# Properties predicted by machine learning for possibly hypothetical materials

ML-r2SCAN predicts that RuCs₂OF₄ (Pbam) has an electron density of states mass of 19.1 m_e.
ML-r2SCAN+rVV10 predicts that Bi₅Cs₃O₉ (P31m) has an electron density of states mass of 0.82 m_e.
ML-r2SCAN predicts that Mg₂O₃H₃Cl (Pnma) has an electron density of states mass of 0.45 m_e.
ML-r2SCAN+rVV10 predicts that MgNd₂Se₄ (Fd-3m) has an electron density of states mass of 0.45 m_e.
ML-r2SCAN+rVV10 gives TlMnS2Cl (R-3m) an electron density of states mass of 1.65 m_e.
ML-r2SCAN predicts that LaSc3N4 (P2/c) has an electron density of states mass of 0.55 m_e.
ML-r2SCAN+rVV10 gives Sn₈S₂Br₃ClO₄ (I4mm) an electron density of states mass of 0.59 m_e.
ML-r2SCAN predicts that CuMgScS3 (R3m) has an electron density of states mass of 1.84 m_e.